compound	symmetry	method	remark	result
Ir(001) on NiSi2(110) (fluorite structure)	-	ML-r2SCAN+rVV10	this method failed a lab check	separation work 5.04 J m⁻²
Ca16Y8AlIn6Ga2	P31m, #157	ML-DFT (r2SCAN)	-	intraband plasma frequency 1.24 eV
amorphous Hf39Zr33Pb28 oxide	-	ML-r2SCAN+rVV10	a learned potential made the glass	density 7.79 g cm⁻³
Cs5KTiCo2F15	P2_1, #4	ML-r2SCAN+U and HSE06	-	static dielectric constant κ 7.5
NbScMoS7(13-1) surface	C2/m, #12	ML-r2SCAN+D4	-	γ_surf 0.22 J m⁻²
SrLaMg2	Fm-3m, #225	ML-DFT (r2SCAN)	-	ΔEf -0.05 eV/atom
glassy Y0.53Hf0.28Al0.19O1.64	-	ML-DFT (r2SCAN)	a learned potential made the glass	low-frequency dielectric constant 17.3
Cu2ZnGeTe2S2	Cm, #8	ML-r2SCAN+rVV10	-	average lattice thermal conductivity κL at 300 K without isotope scattering (Boltzmann transport equation, r2SCAN) 6.6 W/(m K)
La3YO6	Ia-3, #206	ML-r2SCAN, averaged at 300 K, over all directions	-	average hole effective mass 3.05 mₑ
glassy Si0.59Sr0.41O1.59	-	ML-DFT (r2SCAN)	a learned potential made the glass	predicted band gap (tail states included) 4.29 eV
Pb3(TaO4)2	C2/c, #15	ML-hybrid DFT (HSE06)	-	ion-clamped dielectric constant 4.91
KBaYWO6	F-43m, #216	ML-DFT (r2SCAN)	-	shear modulus μ 84 GPa